| formula | space group | functional | enthalpy of formation [eV/atom] |
|---|---|---|---|
| tetragonal SrSiO4 | I4/mmm | ML-r2SCAN+rVV10 | -2.54 |
| tetragonal TiVO4 | P4_2/m | ML-r²SCAN | -2.93 |
| triclinic ErZn2InSn3 | P-1 | ML-r²SCAN | -0.19 |
| orthorhombic Ga3Ge2Mo3 | Amm2 | ML-r²SCAN | -0.10 |
| monoclinic KIr3Te8 | C2/m | ML-r²SCAN | -0.37 |
| Ta3V12Sn2Pd6C11 | Pm | ML-r²SCAN | -0.49 |
| orthorhombic Sr5LaSnSbN2 | Pmmm | ML-r²SCAN | -1.02 |
| hexagonal Y18Sc3Al6Ga8Co | P-6m2 | ML-r²SCAN | -0.50 |
| monoclinic BaIr2As2 | C2/c | ML-r2SCAN+rVV10 | -0.72 |
| orthorhombic Mg15Al4Ga6Pd9Au6 | Cmcm | ML-LDA | -0.61 |
| tetragonal Ni3Pd5Ag | I4mm | ML-r²SCAN | 0.01 |
| hexagonal Mg2Ta2Tc2BeB11 | P-6m2 | ML-r²SCAN | -0.47 |